Please note that all values here are machine-learned estimates of the indicated method's results, not actual calculations or measurements. Some random noise has been added.

Our ML-HSE06 estimate of the pairwise binding energy for the nearest-neighbour pair of the N-on-Ge substitution and the Au-on-Si substitution in SiGe, ordered as zinc blende (the real alloy is random) (remark: all defects neutral) is 2.0 eV.
The ML-HSE06 interstitial trapping energy for the Na interstitial bound to the In3V cluster in germanium (remark: all defects neutral) is about 1.1 eV.
Modelling Cu at a site normally held by Si and a substitutional Zn atom on neighbouring sites in silicon (remark: all defects neutral) with ML-HSE06, one finds that the defect-pair binding energy is 1.57 eV.
The ML-HSE06 prediction for the binding energy (neutral pair relative to its separate neutral parts, positive if bound) of the nearest-neighbour pair of W occupying one Si site and Sr at a site normally held by Si in SiGe is 0.70 eV.
As for substitutional Al adjacent to an interstitial O atom in Si, the neutral complex binding energy with ML-HSE06 comes out at about 0.4 eV.
With ML-HSE06, the pair binding energy for the first-neighbour pair formed by the Zr_Si substitutional defect and Zr at a site normally held by Si in SiGe, ordered as zinc blende (the real alloy is random) (remark: all defects neutral) is 0.21 eV.
We report the ML-HSE06 association energy (energy released on pairing, with all species neutral) for Si containing Ge on the Si sublattice and a substitutional Mn atom as nearest neighbours as about 0.14 eV.
According to ML-HSE06, the interstitial binding energy (relative to the existing neutral cluster and a distant neutral interstitial, positive if bound) for a complex of one vacancy and four Se on adjoining lattice sites in germanium with the Cr interstitial attached equals 1.6 eV.
In the case of Ba at a site normally held by Ge in the first coordination shell of the Pd-on-Si substitution in SiGe, ordered as zinc blende (the real alloy is random), the binding energy (cost of moving the two defects far apart, all species neutral) from ML-HSE06 is 2.05 eV.
ML-HSE06 puts the defect binding energy (pair and separate parts all uncharged, positive means bound) for a complex of interstitial Hf and O on the Ge sublattice at nearest-neighbour separation in SiGe, ordered as zinc blende (the real alloy is random) at 2.8 eV.
Q: What is the ML-HSE06 pairwise binding energy for the nearest-neighbour pair of an extra Co atom between lattice sites and Fe on the Si sublattice in silicon (remark: all defects neutral)? A: 1.9 eV.
In the case of a complex of the Zr_Si substitutional defect and Cu substituting for Si at nearest-neighbour separation in SiGe, the association energy (energy released on pairing, with all species neutral) from ML-HSE06 is about 1.1 eV.
